Estimates for ideal, clean interfaces

ML-estimated r2SCAN+rVV10 predicts that HoHg (110)/Pd7Se4 (010) has a work of separation of 3.2 J m-2. ML-estimated r2SCAN+rVV10 predicts that Zr2Ni (110)/LaRh2 (111) has a work of separation of 4 J m-2.